None of the values below was calculated or measured; each is a machine-learned estimate of what the named method would yield. Some random noise has been added.

Evaluating the segregation energy per atom (most stable interface position minus a position inside the semiconductor) for indium occupying one Si site at the plane of contact between Li (bcc) and Si(111) (remark: an idealized interface) with ML-estimated DFT (r2SCAN) gives -1.3 eV.
Q: What is the ML-estimated DFT (r2SCAN) solute segregation energy (energy with the dopant at its preferred interface site less that with it in the semiconductor) for cobalt at an interstitial site located at the Ge(110)/Rh (fcc) boundary (remark: an idealized interface)? A: -1.77 eV.
ML-estimated DFT (r2SCAN) puts the segregation energy (dopant energy at the best interface site minus that inside the semiconductor) for one tin atom in place of a host Si atom at an interface site in the ZrNi2Si2/Si(100) stack (remark: an idealized interface) at -0.31 eV.
According to ML-estimated DFT (r2SCAN), the best-site segregation energy for the O_i defect at the Nb (bcc)/SiGe(100) interface (remark: an idealized interface) equals -0.6 eV.
System: the F_i defect in the interfacial region of Er (hcp)/Si(100) (remark: an idealized interface); functional: ML-estimated DFT (r2SCAN); segregation energy (final minus initial energy as the dopant leaves the semiconductor interior for the best interface site): -4.4 eV.
The ML-estimated DFT (r2SCAN) data give the segregation energy per atom (most stable interface position minus a position inside the semiconductor) for an interface between Ta2B and Si(100) containing beryllium substituting for Si (remark: an idealized interface) as -2.51 eV.
ML-estimated DFT (r2SCAN) energy of segregation (dopant at the optimal interface site minus dopant in the semiconductor) for the Mo_i defect located at the Si(100)/TiPt3 boundary (remark: an idealized interface): -1.61 eV.
Note that the ML-estimated DFT (r2SCAN) segregation energy for an extra gold atom between lattice sites at the interface that Si(100) forms with amorphous Ga2O3 (remark: an idealized interface; a learned potential made the glass) is -2.2 eV.
